Surrogate-model predictions

1. monoclinic HfO2, Lu on Hf's site next to Sn on Hf's site: ML-predicted HSE06 fixed-charge binding energy (q = 0) 0.15 eV
2. 4H-SiC, single Cr interstitial immediately neighbouring a vacant Si site: estimated HSE06 (remark: shallow levels aren't counted) transition level above valence band (-1/-2) 2.33 eV